Cr2NiSnGeTe7 [P2/m] was studied in ML-r2SCAN+rVV10, where its plasma frequency equals 2.17 eV. YAlPt6 [P4/mmm, No. 123] was studied in ML-r2SCAN meta-GGA, where its plasma frequency equals 4.34 eV.